GaAs$_{0.0625}$Sb$_{0.9375}$/GaAs$_{0.75}$Sb$_{0.25}$ interface, (001) orientation, at the in-plane lattice constant of GaSb by ML-HSE06 with spin–orbit coupling (remark: this method failed a lab check) → conduction band lineup (GaAs$_{0.75}$Sb$_{0.25}$ measured from GaAs$_{0.0625}$Sb$_{0.9375}$) -0.5 eV
GaAs0.5625Sb0.4375/In0.75Al0.25P on AlAs0.5625P0.4375(001) by ML-HSE06 with spin–orbit coupling (remark: this method failed a lab check) → conduction band lineup (In$_{0.75}$Al$_{0.25}$P measured from GaAs$_{0.5625}$Sb$_{0.4375}$) 0.0 eV
InAs$_{0.0625}$P$_{0.9375}$/GaAs interface, (110) orientation, at the in-plane lattice constant of GaAs by ML-HSE06 with spin–orbit coupling (remark: this method failed a lab check) → conduction band lineup (GaAs measured from InAs$_{0.0625}$P$_{0.9375}$) 0.1 eV
Al$_{0.1875}$Ga$_{0.8125}$As$_{0.5625}$P$_{0.4375}$/Al$_{0.375}$Ga$_{0.625}$P interface, (110) orientation, at the in-plane lattice constant of Al$_{0.375}$Ga$_{0.625}$P by ML-HSE06 with spin–orbit coupling (remark: this method failed a lab check) → conduction band lineup (Al$_{0.375}$Ga$_{0.625}$P measured from Al$_{0.1875}$Ga$_{0.8125}$As$_{0.5625}$P$_{0.4375}$) 0.0 eV
AlP$_{0.5625}$Sb$_{0.4375}$/AlAs$_{0.375}$Sb$_{0.625}$ interface, (001) orientation, at the in-plane lattice constant of GaAs by ML-HSE06 with spin–orbit coupling (remark: this method failed a lab check) → conduction band lineup (AlAs$_{0.375}$Sb$_{0.625}$ measured from AlP$_{0.5625}$Sb$_{0.4375}$) 0.1 eV
In0.8125Ga0.1875As0.3125P0.6875/GaAs0.25Sb0.75 on In0.215Al0.785P(001) by ML-HSE06 with spin–orbit coupling (remark: this method failed a lab check) → conduction band lineup (GaAs$_{0.25}$Sb$_{0.75}$ measured from In$_{0.8125}$Ga$_{0.1875}$As$_{0.3125}$P$_{0.6875}$) 0.3 eV
AlAs0.875Sb0.125/Hg0.1875Zn0.8125Te on InP(110) by ML-HSE06 with spin–orbit coupling (remark: this method failed a lab check) → conduction band lineup (Hg$_{0.1875}$Zn$_{0.8125}$Te measured from AlAs$_{0.875}$Sb$_{0.125}$) 0.2 eV
In$_{0.3125}$Ga$_{0.6875}$As$_{0.75}$Sb$_{0.25}$/In$_{0.25}$Al$_{0.75}$As interface, (001) orientation, at the in-plane lattice constant of GaSb by ML-HSE06 with spin–orbit coupling (remark: this method failed a lab check) → conduction band lineup (In$_{0.25}$Al$_{0.75}$As measured from In$_{0.3125}$Ga$_{0.6875}$As$_{0.75}$Sb$_{0.25}$) 0.7 eV
In0.625Ga0.375Sb/In0.1875Al0.8125Sb on InP(001) by ML-HSE06 with spin–orbit coupling (remark: this method failed a lab check) → conduction band lineup (In$_{0.1875}$Al$_{0.8125}$Sb measured from In$_{0.625}$Ga$_{0.375}$Sb) 0.3 eV
GaAs$_{0.8125}$Sb$_{0.1875}$/AlP$_{0.5}$Sb$_{0.5}$ interface, (110) orientation, at the in-plane lattice constant of In$_{0.6875}$Al$_{0.3125}$P by ML-HSE06 with spin–orbit coupling (remark: this method failed a lab check) → conduction band lineup (AlP$_{0.5}$Sb$_{0.5}$ measured from GaAs$_{0.8125}$Sb$_{0.1875}$) 0.1 eV
In$_{0.125}$Al$_{0.6875}$Ga$_{0.1875}$P$_{0.625}$Sb$_{0.375}$/In$_{0.25}$Ga$_{0.75}$P interface, (110) orientation, at the in-plane lattice constant of Zn$_{0.375}$Mg$_{0.625}$S by ML-HSE06 with spin–orbit coupling (remark: this method failed a lab check) → conduction band lineup (In$_{0.25}$Ga$_{0.75}$P measured from In$_{0.125}$Al$_{0.6875}$Ga$_{0.1875}$P$_{0.625}$Sb$_{0.375}$) 0.5 eV
GaAs/Al$_{0.75}$Ga$_{0.25}$Sb interface, (001) orientation, at the in-plane lattice constant of GaSb by ML-HSE06 with spin–orbit coupling (remark: this method failed a lab check) → conduction band lineup (Al$_{0.75}$Ga$_{0.25}$Sb measured from GaAs) 1.2 eV
In$_{0.8125}$Al$_{0.1875}$As/In$_{0.25}$Al$_{0.75}$As$_{0.4375}$Sb$_{0.5625}$ interface, (001) orientation, at the in-plane lattice constant of InAs by ML-HSE06 with spin–orbit coupling (remark: this method failed a lab check) → conduction band lineup (In$_{0.25}$Al$_{0.75}$As$_{0.4375}$Sb$_{0.5625}$ measured from In$_{0.8125}$Al$_{0.1875}$As) 1.0 eV
Al$_{0.25}$Ga$_{0.75}$As$_{0.0625}$P$_{0.625}$Sb$_{0.3125}$/InAs$_{0.1875}$P$_{0.8125}$ interface, (001) orientation, at the in-plane lattice constant of In$_{0.6875}$Ga$_{0.3125}$As by ML-HSE06 with spin–orbit coupling (remark: this method failed a lab check) → conduction band lineup (InAs$_{0.1875}$P$_{0.8125}$ measured from Al$_{0.25}$Ga$_{0.75}$As$_{0.0625}$P$_{0.625}$Sb$_{0.3125}$) -0.4 eV
Zn$_{0.875}$Cd$_{0.125}$Se/Al$_{0.25}$Ga$_{0.75}$As$_{0.75}$Sb$_{0.25}$ interface, (110) orientation, at the in-plane lattice constant of GaAs by ML-HSE06 with spin–orbit coupling (remark: this method failed a lab check) → conduction band lineup (Al$_{0.25}$Ga$_{0.75}$As$_{0.75}$Sb$_{0.25}$ measured from Zn$_{0.875}$Cd$_{0.125}$Se) 0.3 eV
ZnS0.125Se0.375Te0.5/In0.125Al0.875As on In0.25Ga0.75As(110) by ML-HSE06 with spin–orbit coupling (remark: this method failed a lab check) → conduction band lineup (In$_{0.125}$Al$_{0.875}$As measured from ZnS$_{0.125}$Se$_{0.375}$Te$_{0.5}$) 0.0 eV
MgS$_{0.3125}$Te$_{0.6875}$/In$_{0.875}$Al$_{0.125}$As interface, (001) orientation, at the in-plane lattice constant of In$_{0.375}$Al$_{0.4375}$Ga$_{0.1875}$Sb by ML-HSE06 with spin–orbit coupling (remark: this method failed a lab check) → conduction band lineup (In$_{0.875}$Al$_{0.125}$As measured from MgS$_{0.3125}$Te$_{0.6875}$) -1.5 eV
In$_{0.75}$Ga$_{0.25}$As/In$_{0.9375}$Al$_{0.0625}$As interface, (110) orientation, at the in-plane lattice constant of GaP by ML-HSE06 with spin–orbit coupling (remark: this method failed a lab check) → conduction band lineup (In$_{0.9375}$Al$_{0.0625}$As measured from In$_{0.75}$Ga$_{0.25}$As) 0.0 eV
Zn$_{0.3125}$Cd$_{0.25}$Mg$_{0.4375}$S/Al$_{0.875}$Ga$_{0.125}$As interface, (001) orientation, at the in-plane lattice constant of In$_{0.625}$Al$_{0.3125}$Ga$_{0.0625}$P by ML-HSE06 with spin–orbit coupling (remark: this method failed a lab check) → conduction band lineup (Al$_{0.875}$Ga$_{0.125}$As measured from Zn$_{0.3125}$Cd$_{0.25}$Mg$_{0.4375}$S) 0.2 eV
ZnO/In0.1875Al0.5Ga0.3125N on Al0.1875Ga0.8125N(10−10) by ML-HSE06 with spin–orbit coupling (remark: this method failed a lab check) → conduction band lineup (In$_{0.1875}$Al$_{0.5}$Ga$_{0.3125}$N measured from ZnO) 0.4 eV
In$_{0.3125}$Ga$_{0.6875}$As$_{0.375}$Sb$_{0.625}$/GaSb interface, (001) orientation, at the in-plane lattice constant of In$_{0.75}$Al$_{0.25}$As by ML-HSE06 with spin–orbit coupling (remark: this method failed a lab check) → conduction band lineup (GaSb measured from In$_{0.3125}$Ga$_{0.6875}$As$_{0.375}$Sb$_{0.625}$) 0.5 eV
Al$_{0.1875}$Ga$_{0.8125}$As$_{0.25}$Sb$_{0.75}$/In$_{0.1875}$Ga$_{0.8125}$As$_{0.75}$Sb$_{0.25}$ interface, (001) orientation, at the in-plane lattice constant of InP by ML-HSE06 with spin–orbit coupling (remark: this method failed a lab check) → conduction band lineup (In$_{0.1875}$Ga$_{0.8125}$As$_{0.75}$Sb$_{0.25}$ measured from Al$_{0.1875}$Ga$_{0.8125}$As$_{0.25}$Sb$_{0.75}$) -0.6 eV
AlAs$_{0.8125}$Sb$_{0.1875}$/Hg$_{0.1875}$Cd$_{0.5}$Mg$_{0.3125}$S interface, (001) orientation, at the in-plane lattice constant of Zn$_{0.75}$Mg$_{0.25}$S by ML-HSE06 with spin–orbit coupling (remark: this method failed a lab check) → conduction band lineup (Hg$_{0.1875}$Cd$_{0.5}$Mg$_{0.3125}$S measured from AlAs$_{0.8125}$Sb$_{0.1875}$) -0.4 eV
Hg$_{0.5625}$Cd$_{0.0625}$Mg$_{0.375}$Te/Cd$_{0.5625}$Mg$_{0.4375}$Te interface, (110) orientation, at the in-plane lattice constant of CdTe by ML-HSE06 with spin–orbit coupling (remark: this method failed a lab check) → conduction band lineup (Cd$_{0.5625}$Mg$_{0.4375}$Te measured from Hg$_{0.5625}$Cd$_{0.0625}$Mg$_{0.375}$Te) 0.8 eV